Surrogate-model predictions

bixbyite In$_2$O$_3$, indium-site phosphorus paired with indium-site beryllium | ML-hybrid DFT (HSE06) (remark: shallow levels aren't counted) | transition level ε(+2/+3) measured from the VBM: 0.62 eV
ZnGaInO$_4$ in P2/m, zinc-site potassium paired with zinc-site hafnium, chemically ordered alloy | ML-predicted hybrid DFT (HSE06) (remark: shallow levels aren't counted) | transition level ε(+1/+2) measured from the VBM: 0.18 eV
zinc-blende GaAs, gallium-site tantalum paired with arsenic-site fluorine | estimated hybrid DFT (HSE06) (remark: shallow levels aren't counted) | transition level ε(-2/0) measured from the VBM: 1.34 eV
A-type La$_2$O$_3$, oxygen-site nitrogen paired with lanthanum-site germanium | ML-estimated hybrid DFT (HSE06) (remark: shallow levels aren't counted) | transition level ε(-4/-2) measured from the VBM: 4.73 eV
zinc-blende ZnS in F-43m, Cd on Zn's site next to N on S's site | estimated hybrid DFT (HSE06) (remark: shallow levels aren't counted) | acceptor ionization energy (-1/0): 0.68 eV
monoclinic HfO2 in P21/c, B on Hf's site next to P on Hf's site | ML-predicted hybrid DFT (HSE06) (remark: shallow levels aren't counted) | transition level ε(+2/+3) measured from the VBM: 0.14 eV
ZrHfO$_4$ in Pc, iron at an interstitial site paired with hafnium-site yttrium, chemically ordered alloy | ML-hybrid DFT (HSE06) (remark: shallow levels aren't counted) | transition level ε(0/+1) measured from the VBM: 2.71 eV
diamond-cubic Ge, magnesium substitutional paired with a silver substitutional | ML-predicted hybrid DFT (HSE06) (remark: shallow levels aren't counted) | transition level ε(-3/-2) measured from the VBM: 0.72 eV
alpha-GaN, nitrogen-site arsenic paired with gallium-site silver | ML-estimated hybrid DFT (HSE06) (remark: shallow levels aren't counted) | transition level ε(-2/-1) measured from the VBM: 2.2 eV
rutile SnO$_2$ in P4$_2$/mnm, tin-site silicon paired with tin-site antimony | estimated hybrid DFT (HSE06) (remark: shallow levels aren't counted) | transition level ε(+1/+2) measured from the VBM: 0.16 eV
monoclinic ZrO2 in P21/c, S on O's site next to interstitial N | surrogate hybrid DFT (HSE06) (remark: shallow levels aren't counted) | transition level ε(+3/+5) measured from the VBM: 1.19 eV
4H-SiC, hydrogen at an interstitial site paired with silicon-site nitrogen | surrogate hybrid DFT (HSE06) (remark: shallow levels aren't counted) | acceptor ionization energy (-1/0): 2.93 eV